Learned estimates of DFT results for possibly hypothetical materials:

amorphous Si66La22Ta12 oxynitride with 37% N was studied in ML-DFT-r2SCAN (remark: a learned potential made the glass), where its ΔE_form equals -2.35 eV/atom.
melt-quenched amorphous 71.8SiO2-28.2Sc2O3 (mol%) was studied in ML-DFT-r2SCAN (remark: a learned potential made the glass), where its ΔE_form equals -3.22 eV/atom.